trigonal ordered Sr₀.₅Ca₀.₅AgN (P-3m1, No. 164), 300 K by ML-r²SCAN => cutoff frequency for 90% of the phonon heat transport 200 cm-1